Estimated by a model fitted to DFT

According to ML-predicted DFT (r2SCAN), interstitial bismuth ($\mathrm{Bi_{i}}$) diffusion in SiC in P6$_3$mc (4H, charge state +3) has a migration barrier of 3.28 eV.